Machine-learning estimates (not simulated directly):

| Crystal | Functional | Remark | Hole barrier from the first layer into the second [eV] |
|---|---|---|---|
| β-Al0.25In0.5Ga1.25O3/β-AlGaO3 heterojunction, pseudomorphic on β-Al0.5Ga1.5O3(−201) | an ML model of a dielectric-dependent hybrid + spin-orbit coupling | this method failed a lab check | 0.61 |
| silver tantalate/Pb0.5Ba0.5TiO3 heterojunction, pseudomorphic on KTaO3(001) | an ML model of a dielectric-dependent hybrid + spin-orbit coupling | this method failed a lab check | -0.32 |
| lead metastannate/PbGe0.75Zr0.25O3 heterojunction, pseudomorphic on LSAT(001) | an ML model of a dielectric-dependent hybrid + spin-orbit coupling | this method failed a lab check | -0.16 |
| LaSc0.25Al0.75O3/KSb0.75Ta0.25O3 heterojunction, pseudomorphic on NaSbO3(001) | an ML model of a dielectric-dependent hybrid + spin-orbit coupling | this method failed a lab check | 0.76 |
| sodium antimonate/KSb0.5Ta0.5O3 heterojunction, pseudomorphic on KTaO3(001) | an ML model of a dielectric-dependent hybrid + spin-orbit coupling | this method failed a lab check | -0.04 |
| lead metastannate/sodium tantalate heterojunction, pseudomorphic on K0.5Na0.5NbO3(001) | an ML model of a dielectric-dependent hybrid + spin-orbit coupling | this method failed a lab check | 0.70 |
| CaGe0.5Zr0.5O3/Sr0.5Ca0.5Zr0.25Sn0.75O3 heterojunction, pseudomorphic on LSAT(001) | an ML model of a dielectric-dependent hybrid + spin-orbit coupling | this method failed a lab check | 0.18 |
| Bi0.5La0.5ScO3/lanthanum scandate heterojunction, pseudomorphic on LaScO3(001) | an ML model of a dielectric-dependent hybrid + spin-orbit coupling | this method failed a lab check | 0.74 |
| β-In0.25Al0.75GaO3/β-Al1.25In0.5Ga0.25O3 heterojunction, pseudomorphic on β-Ga2O3(001) | an ML model of a dielectric-dependent hybrid + spin-orbit coupling | this method failed a lab check | 0.07 |
| lead hafnate/barium zirconate heterojunction, pseudomorphic on LaScO3(001) | an ML model of a dielectric-dependent hybrid + spin-orbit coupling | this method failed a lab check | 1.15 |
| KSb0.5Nb0.5O3/Ba0.5Ca0.5Sn0.75Ti0.25O3 heterojunction, pseudomorphic on BiScO3(001) | an ML model of a dielectric-dependent hybrid + spin-orbit coupling | this method failed a lab check | 0.12 |
| β-AlGa0.75In0.25O3/β-In0.5Al1.5O3 heterojunction, pseudomorphic on β-Ga2O3(010) | an ML model of a dielectric-dependent hybrid + spin-orbit coupling | this method failed a lab check | 0.15 |
| lanthanum lutetium oxide/BaSn0.25Zr0.75O3 heterojunction, pseudomorphic on PbSnO3(001) | an ML model of a dielectric-dependent hybrid + spin-orbit coupling | this method failed a lab check | 0.89 |
| strontium hafnate/lanthanum scandate heterojunction, pseudomorphic on GdScO3(001) | an ML model of a dielectric-dependent hybrid + spin-orbit coupling | this method failed a lab check | -0.54 |
| β-In2O3/β-Al1.25In0.25Ga0.5O3 heterojunction, pseudomorphic on β-Al0.25In0.5Ga1.25O3(010) | an ML model of a dielectric-dependent hybrid + spin-orbit coupling | this method failed a lab check | 0.31 |
| β-In0.25Al0.75GaO3/β-Ga0.75Al1.25O3 heterojunction, pseudomorphic on β-AlGaO3(001) | an ML model of a dielectric-dependent hybrid + spin-orbit coupling | this method failed a lab check | 0.24 |
| β-In0.5Al0.5GaO3/β-In0.25Al0.75GaO3 heterojunction, pseudomorphic on β-Al0.5Ga1.5O3(001) | an ML model of a dielectric-dependent hybrid + spin-orbit coupling | this method failed a lab check | 0.29 |
| lead titanate/LaIn0.5Ga0.5O3 heterojunction, pseudomorphic on SrTiO3(001) | an ML model of a dielectric-dependent hybrid + spin-orbit coupling | this method failed a lab check | 1.23 |
| Sr0.5Pb0.5Sn0.75Ti0.25O3/CaGe0.25Hf0.75O3 heterojunction, pseudomorphic on SrTiO3(001) | an ML model of a dielectric-dependent hybrid + spin-orbit coupling | this method failed a lab check | 1.09 |
| β-Ga0.75Al1.25O3/β-Al0.5In0.25Ga1.25O3 heterojunction, pseudomorphic on β-Ga2O3(001) | an ML model of a dielectric-dependent hybrid + spin-orbit coupling | this method failed a lab check | -0.24 |
| β-Al0.5In0.25Ga1.25O3/β-Al1.25In0.25Ga0.5O3 heterojunction, pseudomorphic on β-Al1.25In0.25Ga0.5O3(001) | an ML model of a dielectric-dependent hybrid + spin-orbit coupling | this method failed a lab check | 0.29 |
| lead metastannate/Pb0.5Sr0.5TiO3 heterojunction, pseudomorphic on CaZr0.75Ti0.25O3(001) | an ML model of a dielectric-dependent hybrid + spin-orbit coupling | this method failed a lab check | -0.46 |
| β-AlGa0.75In0.25O3/β-Ga1.75In0.25O3 heterojunction, pseudomorphic on β-Al0.5Ga1.5O3(−201) | an ML model of a dielectric-dependent hybrid + spin-orbit coupling | this method failed a lab check | -0.20 |
| calcium hafnate/PbGe0.75Ti0.25O3 heterojunction, pseudomorphic on Na0.5Ag0.5SbO3(001) | an ML model of a dielectric-dependent hybrid + spin-orbit coupling | this method failed a lab check | -1.26 |